Au3 Cr1 Mn13 Ru1 Zn9 [P4/mmm, #123] by ML-r2SCAN meta-GGA => reflectance at 633 nm 55.2 %
Mg8Pt2Au intermetallic [C2/m, #12] by ML-r2SCAN meta-GGA => reflectance at 633 nm 74.8 %
Zr2TaC2 [Pnma] by ML-r2SCAN meta-GGA => reflectance at 633 nm 46.7 %
GaSn2 intermetallic [Pnma, #62] by ML-r2SCAN meta-GGA => reflectance at 633 nm 84.3 %